| Crystal | Space group | Method | Predicted bandgap [eV] |
|---|---|---|---|
| Co₂Cs₃Cu₆Se₂Te₄ | No. 194 | ML-HSE | 1.0 |
| CsBiCdI6 | P312 | ML-HSE | 3.4 |